Mn2OBr3 (space group Pnma) by ML-r²SCAN+U -> hole mass 3 m_e
Ca2Mn3O8 (space group P-1) by ML-r²SCAN+U -> hole mass 6 m_e
C6K3N3O2S (space group P2_1/c) by ML-r²SCAN+rVV10 -> hole mass 10 m_e
Na3Y2AcS6 (space group C2/m) by ML-r²SCAN+rVV10 -> hole mass 1.3 m_e
CsDySeS (space group R3m) by ML-r²SCAN+rVV10 -> hole mass 0.9 m_e
BaY2Mg2GeP2O5 (space group P2) by ML-HSE06 with spin-orbit coupling where it matters, averaged at 300 K, over all directions -> mean hole mass in HSE06 0.6 mₑ
C10H17N3Zn5 (space group P-1) by ML-r²SCAN+rVV10 -> hole mass 4 m_e
CsRb2NbPo4 (space group I-42m) by ML-r²SCAN+rVV10 -> hole mass 0.9 m_e
VSb4O12 (space group P1) by ML-r²SCAN+U -> hole mass 15 m_e
KLaS2 (space group R-3m) by ML-r²SCAN+rVV10 -> hole mass 1.7 m_e
NaYCo2WO8 (space group P2_1) by ML-r²SCAN+U -> hole mass 7 m_e
La2Sc2SnPd2O10 (space group P-1) by ML-r2SCAN -> hole mass 5 m_e